Surrogate-model predictions

AlP (110)/AgGaS2 (101) was studied in surrogate r²SCAN+rVV10, where its W_sep equals 0.9 J/m2.

trigonal GeO2 (10-10)/MgI2 (0001) was studied in surrogate r²SCAN+rVV10, where its W_sep equals 0.2 J/m2.

Bi2Te2Se (0001)/CdCl2 (0001) was studied in surrogate r²SCAN+rVV10, where its W_sep equals 0.2 J/m2.

Within surrogate r²SCAN+rVV10, Ca3PN (110)/GdVO4 (100) is found to have a W_sep of 1.1 J/m2.

Within surrogate r²SCAN+rVV10, P-3m1 Ta2C(01-11) on Pm-3m YPd3(110) is found to have a W_sep of 3.4 J/m2.

Within surrogate r²SCAN+rVV10, Pt(001) on Si-ended W5Si3(110) (W5Si3 structure) (remark: this method has passed no lab check, and failed one on pairs that react) is found to have a W_sep of 4.4 J/m2.

Within surrogate r²SCAN+rVV10, Zr2Si (211)/SiO2 (100) (P4_12_12) (remark: this method failed a lab check: work of separation) is found to have a W_sep of 2.7 J/m2.

Within surrogate r²SCAN+rVV10, P-4m2 InGaSb2(100) [zincblende (110)] on Pm-3m KMgF3(110) is found to have a W_sep of 0.4 J/m2.

P21212 Pd7Se4(100) on Pbcn Rh2O3(100) was studied in surrogate r²SCAN+rVV10 (remark: this method failed a lab check: work of separation), where its W_sep equals 1.9 J/m2.

Within surrogate r²SCAN+rVV10, Ir (001)/ZnAl2O4 (001) (spinel type) (remark: this method failed a lab check: a work of adhesion's change between two substrates) is found to have a W_sep of 1.2 J/m2.

Mo5Ge3 (100)/YNi2 (100) was studied in surrogate r²SCAN+rVV10, where its W_sep equals 2.9 J/m2.

TaAs (103)/Ti6Ge5 (010) was studied in surrogate r²SCAN+rVV10, where its W_sep equals 2.5 J/m2.

SrCuAs (10-12)/CdSnP2 (110) was studied in surrogate r²SCAN+rVV10, where its W_sep equals 1.3 J/m2.

Within surrogate r²SCAN+rVV10, P-3m1 Ti2O(0001) on Pm-3m YZn(111) is found to have a W_sep of 3.1 J/m2.

LiH (100)/MgBe2N2 (10-11) was studied in surrogate r²SCAN+rVV10, where its W_sep equals 1.1 J/m2.

Within surrogate r²SCAN+rVV10, Ti2N (111)/Po (100) is found to have a W_sep of 2.3 J/m2.

YB6 (111)/ZrSe2 (0001) was studied in surrogate r²SCAN+rVV10 (remark: this method failed a lab check: work of separation), where its W_sep equals 0.5 J/m2.

AuSn (10-10)/SrSn2As2 (0001) was studied in surrogate r²SCAN+rVV10, where its W_sep equals 0.6 J/m2.

LaBi (100)/Mo5Si3 (110) was studied in surrogate r²SCAN+rVV10, where its W_sep equals 1.8 J/m2.

Within surrogate r²SCAN+rVV10, Si (111)/TlSbTe2 (0001) is found to have a W_sep of 0.7 J/m2.

Within surrogate r²SCAN+rVV10, ZrGe2 (021)/Ti3AlN (110) is found to have a W_sep of 3.8 J/m2.

InSe (0001) (P-6m2)/Li2CeN2 (0001) was studied in surrogate r²SCAN+rVV10, where its W_sep equals 0.4 J/m2.

Within surrogate r²SCAN+rVV10, Pnma Sr2Sn(001) on P41212 MgAs4(101) is found to have a W_sep of 1.3 J/m2.

YGa2 (0001)/Pt2Ge3 (100) was studied in surrogate r²SCAN+rVV10, where its W_sep equals 3.3 J/m2.

Within surrogate r²SCAN+rVV10, Fm-3m Ag(111) on I-42d CuAlSe2(101) (remark: this method failed a lab check: work of separation) is found to have a W_sep of 0.9 J/m2.

Pm-3m HoRh(110) on I4/m Nb5Se4(110) was studied in surrogate r²SCAN+rVV10, where its W_sep equals 1.9 J/m2.

SrMg (111)/Ba4Ta2O9 (0001) was studied in surrogate r²SCAN+rVV10 (remark: this method failed a lab check: work of separation), where its W_sep equals 1 J/m2.

NdHg (110)/BiOBr (001) was studied in surrogate r²SCAN+rVV10 (remark: this method failed a lab check: work of separation), where its W_sep equals 0.7 J/m2.

Within surrogate r²SCAN+rVV10, Cmcm SnSe(010) on P-3m1 SrMg2N2(0001) is found to have a W_sep of 0.6 J/m2.

Pd(111) on TaN-ended TaN(11−21) (ε-TaN structure) was studied in surrogate r²SCAN+rVV10 (remark: this method has passed no lab check, and failed one on pairs that react), where its W_sep equals 3.8 J/m2.

Within surrogate r²SCAN+rVV10, WSi2 (110)/CaI2 (0001) (remark: this method failed a lab check: work of separation) is found to have a W_sep of 0.5 J/m2.

Within surrogate r²SCAN+rVV10, Pm-3m PrB6(111) on Pm-3m HoTl(111) is found to have a W_sep of 1.8 J/m2.